Machine-learning estimates for known or invented materials

SrCaMgSbP (space group Cmc21), interstitial P
functional: ML-HSE
remark: further charges may be stable
(0/-) charge transition level above the VBM: 0.72 eV

Ag4P2S7 (space group C2/c), N on S's site
functional: ML-r²SCAN with HSE06 band edges
remark: further charges may be stable
(0/-) charge transition level above the VBM: 0.39 eV

SrCaO2 (space group I41/amd), Li_Ca
functional: ML-r²SCAN with HSE06 band edges
remark: further charges may be stable
(0/-) charge transition level above the VBM: 0.89 eV

Ba7Li8CaSb8 (space group P-6m2), K on Ba's site
functional: ML-r²SCAN+rVV10 with HSE06 band edges
remark: further charges may be stable
(0/-) charge transition level above the VBM: 0.00 eV

KCr5Se8 (space group C2/m), I_Se
functional: ML-r²SCAN with HSE06 band edges
remark: further charges may be stable
(0/-) charge transition level above the VBM: 1.24 eV

Zn3SeS2 (space group Cc), N_S
functional: ML-r²SCAN with HSE06 band edges
remark: further charges may be stable
(0/-) charge transition level above the VBM: 0.17 eV

Zn4TeSe3 (space group P-43m), N_Se
functional: ML-r²SCAN+rVV10 with HSE06 band edges
remark: further charges may be stable
(0/-) charge transition level above the VBM: 0.08 eV

BiAsO4 (space group Pbcn), As_Bi
functional: ML-DD-RSH-CAM
remark: further charges may be stable
(0/-) charge transition level above the VBM: 3.85 eV

MgPTe3 (space group R-3), Vac_P
functional: ML-HSE
remark: further charges may be stable
(0/-) charge transition level above the VBM: 1.38 eV

BaSiN2 (space group Cmce), N_i
functional: ML-r²SCAN with HSE06 band edges
remark: further charges may be stable
(0/-) charge transition level above the VBM: 1.79 eV

AlRhF6 (space group R-3), Vac_F
functional: ML-r²SCAN with HSE06 band edges
remark: further charges may be stable
(0/-) charge transition level above the VBM: 4.13 eV

Na2Lu4Si8PN17 (space group P1), interstitial N
functional: ML-r²SCAN with HSE06 band edges
remark: further charges may be stable
(0/-) charge transition level above the VBM: 2.00 eV

WS2 (space group P63/mmc), Ti on W's site
functional: ML-HSE
remark: further charges may be stable
(0/-) charge transition level above the VBM: 0.19 eV

K6Ho(BO3)3 (space group P21/c), Vac_K
functional: ML-DD-RSH-CAM
remark: further charges may be stable; 4f levels left out
(0/-) charge transition level above the VBM: 2.29 eV

ZnIn2TeSe3 (space group P1), Ni_Zn
functional: ML-r²SCAN+rVV10 with HSE06 band edges
remark: further charges may be stable
(0/-) charge transition level above the VBM: 1.38 eV

Hf2N2S (space group Immm), F_S
functional: ML-r²SCAN with HSE06 band edges
remark: further charges may be stable
(0/-) charge transition level above the VBM: 2.85 eV

spinel Er2MgSe4, Ca_Er
functional: ML-r²SCAN+rVV10 with HSE06 band edges
remark: further charges may be stable; 4f levels left out
(0/-) charge transition level above the VBM: 0.24 eV

Sc2GeSe4 (space group C2/m), Zr_Sc
functional: ML-HSE
remark: further charges may be stable
(0/-) charge transition level above the VBM: 1.25 eV

AcCl3 (space group P63/m), Zr on Ac's site
functional: ML-HSE
remark: further charges may be stable
(0/-) charge transition level above the VBM: 5.08 eV

Li4Al2Ti5Nb4O25 (space group Cmc21), Vac_Ti
functional: ML-HSE
remark: further charges may be stable
(0/-) charge transition level above the VBM: 1.80 eV

MgZn2S3 (space group Imm2), N_S
functional: ML-r²SCAN with HSE06 band edges
remark: further charges may be stable
(0/-) charge transition level above the VBM: 0.75 eV

Ba3(BO3)P (space group P63/mmc), N_O
functional: ML-r²SCAN with HSE06 band edges
remark: further charges may be stable
(0/-) charge transition level above the VBM: 0.59 eV

InAl3N4 (space group Cm), Se_N
functional: ML-HSE
remark: further charges may be stable
(0/-) charge transition level above the VBM: 3.58 eV

K4ZnAs2 (space group R-3m), As_i
functional: ML-HSE
remark: further charges may be stable
(0/-) charge transition level above the VBM: 0.98 eV

Ag3NSeO3 (space group R3c), Ag vacancy
functional: ML-r²SCAN with HSE06 band edges
remark: further charges may be stable
(0/-) charge transition level above the VBM: 0.93 eV

Mg5Se4S (space group Immm), Li on Mg's site
functional: ML-DD-RSH-CAM
remark: further charges may be stable
(0/-) charge transition level above the VBM: 0.11 eV

Rb2S2 (space group P-62m), Se_S
functional: ML-HSE
remark: further charges may be stable
(0/-) charge transition level above the VBM: 2.55 eV

Bi6WO12 (space group R-3), interstitial H
functional: ML-DD-RSH-CAM
remark: further charges may be stable
(0/-) charge transition level above the VBM: 3.56 eV

K2Mg(H2V2O7)2·2H2O (space group P-1), K vacancy
functional: ML-HSE
remark: further charges may be stable
(0/-) charge transition level above the VBM: 0.99 eV

YSbSe3 (space group P21/m), F on Se's site
functional: ML-HSE
remark: further charges may be stable
(0/-) charge transition level above the VBM: 1.12 eV

ZnSnAsP (space group I212121), Li_Zn
functional: ML-DD-RSH-CAM
remark: further charges may be stable
(0/-) charge transition level above the VBM: 0.00 eV

ScSeF (space group P4/nmm), O_F
functional: ML-r²SCAN with HSE06 band edges
remark: further charges may be stable
(0/-) charge transition level above the VBM: 0.01 eV